Machine-learning estimates, not calculations

{"compound": "rhombohedral LaAlO3", "system": "S_{i} migration, doubly negative", "method": "ML-estimated r²SCAN", "migration barrier [eV]": 1.29}
{"compound": "orthorhombic NiSi", "system": "W–vacancy pair moving on the Ni sublattice", "method": "ML-predicted r²SCAN", "migration barrier [eV]": 2.44}
{"compound": "InP", "space_group": "F-43m", "system": "Lu migration by the interstitial mechanism, zinc-blende, charge +1", "method": "surrogate HSE", "migration barrier [eV]": 1.29}
{"compound": "wurtzite ZnO", "system": "Zr–vacancy pair moving on the Zn sublattice, net charge 0", "method": "surrogate HSE", "migration barrier [eV]": 1.53}
{"compound": "BeO", "space_group": "P63mc", "system": "P migration by the vacancy mechanism, wurtzite, on O's site, paired with a vacancy of O, charge +3", "method": "ML-estimated r²SCAN", "migration barrier [eV]": 3.19}
{"compound": "tetragonal ZrO2", "system": "La_{i} migration, triply positive", "method": "ML-predicted r²SCAN", "migration barrier [eV]": 2.27}
{"compound": "monoclinic HfO2", "system": "Fe_{i} migration, singly positive", "method": "surrogate r²SCAN", "migration barrier [eV]": 2.86}
{"compound": "C54 TiSi2", "system": "Re–vacancy pair moving on the Ti sublattice", "method": "ML-estimated r²SCAN", "migration barrier [eV]": 4.72}
{"compound": "hexagonal BN", "system": "Bi_{i} migration, singly negative", "method": "ML-predicted r²SCAN", "migration barrier [eV]": 0.37}
{"compound": "SiO2", "space_group": "P3221", "system": "Sb migration by the interstitial mechanism, α-quartz, charge +1", "method": "ML-predicted r²SCAN", "migration barrier [eV]": 0.56}
{"compound": "wurtzite GaN", "system": "Ni_{i} migration, triply positive", "method": "ML-HSE", "migration barrier [eV]": 1.55}
{"compound": "tetragonal SnO", "system": "Ge_{i} migration, net charge +4", "method": "ML-HSE", "migration barrier [eV]": 1.12}